Estimated by a model fitted to DFT

ML-predicted r2SCAN+rVV10 predicts that the NbO(100)/Sr2NI(0001) interface (remark: this method failed a lab check: work of separation) has an interface separation energy of 0.39 J/m².
ML-predicted r2SCAN+rVV10 predicts that the LaTe(100)/NdCd(111) interface has an interface separation energy of 1.2 J/m².